{"formula": "NiAuSe2", "sg": "P63/mmc", "xc": "ML-r2SCAN meta-GGA", "wavelength (dip in reflectance) [nm]": 494}
{"formula": "Y2Ru5InSn2", "sg": "P4/mbm, No. 127", "xc": "ML-r2SCAN meta-GGA", "wavelength (dip in reflectance) [nm]": 476}
{"formula": "TiZnGaAu", "sg": "Pmm2, No. 25", "xc": "ML-r2SCAN meta-GGA", "wavelength (dip in reflectance) [nm]": 461}
{"formula": "LaMn8Al3P4", "sg": "I4/mmm, No. 139", "xc": "ML-r2SCAN meta-GGA", "wavelength (dip in reflectance) [nm]": 461}
{"formula": "SrPt4Zn", "sg": "F-43m, No. 216", "xc": "ML-r2SCAN meta-GGA", "wavelength (dip in reflectance) [nm]": 615}
{"formula": "Hf6Zn4GaGe6Pt8", "sg": "Pm, No. 6", "xc": "ML-r2SCAN meta-GGA", "wavelength (dip in reflectance) [nm]": 589}
{"formula": "Mg3Pt2Sn2", "sg": "P63/mmc", "xc": "ML-r2SCAN meta-GGA", "wavelength (dip in reflectance) [nm]": 505}
{"formula": "Y2AgGa9", "sg": "P4/mmm", "xc": "ML-r2SCAN meta-GGA", "wavelength (dip in reflectance) [nm]": 621}
{"formula": "Pt2GaSi", "sg": "Pm-3m, No. 221", "xc": "ML-r2SCAN meta-GGA", "wavelength (dip in reflectance) [nm]": 597}
{"formula": "HfV2Ni9", "sg": "I41/amd, No. 141", "xc": "ML-r2SCAN meta-GGA", "wavelength (dip in reflectance) [nm]": 577}
{"formula": "Hf2NiPdCu2Al2", "sg": "P-4m2, No. 115", "xc": "ML-r2SCAN meta-GGA", "wavelength (dip in reflectance) [nm]": 474}
{"formula": "Y4GdTe5", "sg": "I4/mmm, No. 139", "xc": "ML-r2SCAN+rVV10", "wavelength (dip in reflectance) [nm]": 473}
{"formula": "Ti2PdSe2S4", "sg": "C2/m, No. 12", "xc": "ML-r2SCAN+rVV10", "wavelength (dip in reflectance) [nm]": 529}
{"formula": "Ti3NiIr2Ga3", "sg": "P-62m", "xc": "ML-r2SCAN meta-GGA", "wavelength (dip in reflectance) [nm]": 450}
{"formula": "LaNiBi", "sg": "P63/mmc", "xc": "ML-r2SCAN meta-GGA", "wavelength (dip in reflectance) [nm]": 506}
{"formula": "LaYNiPt", "sg": "Amm2, No. 38", "xc": "ML-r2SCAN meta-GGA", "wavelength (dip in reflectance) [nm]": 576}